At the ML-r2SCAN+rVV10 level, a neutral strontium vacancy in RaSr₅Te₆ in No. 12 (at the Sr-rich extreme) shows a formation enthalpy of 6.52 eV.

According to ML-r2SCAN, AlGaN₂(000-1) contacted by Ti₃Pt₅ has a specific interfacial energy of 1.52 J m-2.

At the ML-r2SCAN+rVV10 level, bilayer CrI3 (remark: this method failed a lab check) shows a separation energy per unit area of 0.212 J m-2.

At the ML-r2SCAN level, Fe₆₃Si₃₇ glass (density 2.714 g/cm³) (remark: a learned potential made the glass) shows a static relative permittivity of 15.4.

According to ML-r2SCAN+rVV10, TiO₂-Ga₂O₃-ZrO₂ glass (23.7 mol% ZrO₂ and 13 mol% Ga₂O₃, balance TiO₂) (remark: a learned potential made the glass) has a formation energy E_f of -3.13 eV/atom.

At the ML-r2SCAN with HSE06's shift level, amorphous Si41Al34Ca25 oxynitride with 28% N (remark: a learned potential made the glass; this method failed a lab check) shows an estimated Tauc band gap of 5.22 eV.

At the ML-r2SCAN+rVV10 level, BaAg₂GeTe₂O₂ in No. 5 (remark: without LO-TO splitting) shows a highest-frequency Γ mode without LO–TO splitting of 677 cm-1.

According to ML-r2SCAN+rVV10 with HSE06 band edges, CuZn(110) bonded to Sb₂O₃(100) (valentinite type) has a Schottky barrier Φn of 1.25 eV.

At the ML-r2SCAN level, BaBi₄Ge₃O₁₃ in No. 173 shows an enthalpy of formation of -1.75 eV/atom.

At the ML-r2SCAN+D3 level, Se₅₇Ge₁₆Ga₁₅Si₁₂ glass (remark: a learned potential made the glass) shows an energy of formation of -0.35 eV/atom.

At the ML-r2SCAN with hybrid band edges level, a WS₂ monolayer channel with an a-Hf₀.₈Sr₀.₂O₁.₅₄N₀.₁₇ dielectric (remark: a learned potential made the glass; this method failed a lab check) shows an electron barrier height of 2.64 eV.

At the ML-r2SCAN level, amorphous Si67Nb24B9 oxynitride with 49% N (remark: a learned potential made the glass) shows a static relative permittivity of 9.5.

At the ML-r2SCAN level, Rb₃Cu₂MgF₉ in No. 125 shows a bulk modulus B0 of 63 GPa.

At the ML-HSE06 level, RbCuI5 in Immm shows an estimated bandgap of 0.00 eV.

At the ML-PBEsol level, the (10-10) face of Ta₆SeN₂ in No. 162 shows a work function φ of 3.76 eV.

According to ML-r2SCAN with HSE06's shift, amorphous Hf45Pb30Ge16Zr9 oxide (remark: a learned potential made the glass; this method failed a lab check) has an estimated Tauc band gap of 3.82 eV.

According to an ML model of the study of adsorption in HSE06 (starting from r2SCAN's structures), the (2 1 3) face of ordered Zr₀.₁Ti₀.₉O₂ in No. 82 has a HSE06 adsorption energy of H₂O of -0.95 eV.

According to ML-r2SCAN+rVV10, Co(0001) bonded to ThO₂(110) (fluorite type) (remark: this method failed a lab check) has an interface separation energy of 1.20 J m-2.

At the ML-r2SCAN with HSE06's shift level, SiO₂-Ga₂O₃-Al₂O₃ glass (19.7 mol% Ga₂O₃ and 7.6 mol% Al₂O₃, balance SiO₂) (remark: a learned potential made the glass; this method failed a lab check) shows an estimated Tauc band gap of 4.96 eV.

At the ML-r2SCAN+rVV10 with HSE06 band edges level, Pb(111) on SnO2-ended BaSnO3(001) (cubic perovskite structure) shows a Schottky barrier Φn of -0.12 eV.

According to ML-r2SCAN, MgO-SiO₂-Al₂O₃ glass (32 mol% SiO₂ and 14.3 mol% Al₂O₃, balance MgO) (remark: a learned potential made the glass) has an energy of formation of -2.97 eV/atom.

At the ML-r2SCAN level, Zr2CoSb2 in F-43m shows an enthalpy of formation of -0.60 eV/atom.

At the ML-r2SCAN level, Ti₃Co₂Ga₄ in No. 12 shows a plasma frequency of 2.00 eV.

At the ML-r2SCAN+rVV10 with HSE06 band edges level, GaS monolayer contacted by As(0001) (remark: this method failed a lab check) shows a Schottky barrier Φn of 0.76 eV.